Estimates from a network trained on simulations for known or invented materials (not first-principles results):

Fdd2 PtF4(100)/Immm Na2PtO2(001) heterostructure / ML-r2SCAN+rVV10 with HSE06 band edges / valence band offset (PtF4 relative to Na2PtO2) -1.11 eV
Sr7Cd8ZnS16 (P-4m2) / ML-HSE06 / predicted band-gap energy 2.53 eV
Nb6RuZn (Pm-3), (210) surface plane / ML-r2SCAN / electron work function 4.07 eV
amorphous Lu0.5Y0.5O1.09N0.27 on GaN / ML-r2SCAN with hybrid band edges (remark: a learned potential made the glass; this method failed a lab check) / conduction band offset (Lu0.5Y0.5O1.09N0.27 relative to GaN) 1.05 eV
amorphous Ge18Al10S72 / an ML model of a learned potential / density 2.28 g/cm3
F-43m CdTe(111)B on Fm-3m Cs2SnCl6(111) / ML-r2SCAN+rVV10 (remark: this method failed a lab check) / work of separation W_sep 0.24 J/m2
β-Ga2O3(001)/LaRu2 interface / ML-r2SCAN with HSE06 band edges (remark: this method failed a lab check) / φ_Bn 0.01 eV
I4/mmm Th2N2Te(102)/C2/m As2Te3(001) heterostructure / ML-r2SCAN+rVV10 with HSE06 band edges / valence band offset (Th2N2Te relative to As2Te3) 0.19 eV
Sr0.5Ca0.5SnO3/BaTiO3 on SrTiO3(001) / an ML model of a dielectric-dependent hybrid+SOC (remark: this method failed a lab check) / valence band offset (Sr0.5Ca0.5SnO3 relative to BaTiO3) -1.12 eV
AsCa3O6 (Cmc21) / ML-r2SCAN / formation enthalpy -2.51 eV per atom
KNbO6SrW (Pmmm) / ML-r2SCAN / formation enthalpy -2.70 eV per atom
melt-quenched amorphous Sn29Sb19Se52 / ML-r2SCAN+D3 (remark: a learned potential made the glass) / predicted gap without tail states 1.37 eV
amorphous Ge28Te55Se17 / ML-r2SCAN with HSE06's shift (remark: a learned potential made the glass; this method failed a lab check) / predicted Tauc optical gap 0.71 eV
I6Li2Sn (P-31m) / ML-r2SCAN+rVV10 / electron effective mass m* 0.55 mₑ
P2/c YTaO4(001) on Pbcn Rh2O3(100) / ML-r2SCAN+rVV10 with HSE06 band edges / valence band offset (YTaO4 relative to Rh2O3) -1.95 eV
interface of Sr0.5Pb0.5HfO3 with KTaO3, pseudomorphic on PrScO3(001) / an ML model of a dielectric-dependent hybrid+SOC (remark: this method failed a lab check) / conduction band offset (KTaO3 relative to Sr0.5Pb0.5HfO3) -1.33 eV